Neural-network predictions for real and hypothetical materials (not calculations).

ML-r²SCAN+rVV10 run on I-42d CdSnAs2(101) on P42/mnm TiO2(110) finished: interface dipole = -0.45 eV
ML-r²SCAN+rVV10 run on R-3m NaLuS2(0001) on I4/mmm Ba4As2O(001) finished: interface dipole = -1.64 eV
ML-r²SCAN+rVV10 run on AuSn (10-11)/AlGaN₂ (100) [wurtzite (11-20)] stack finished: interface dipole = 0.02 eV
ML-r²SCAN+rVV10 run on potassium oxide (110)/SrAgP (0001) stack finished: interface dipole = -1.26 eV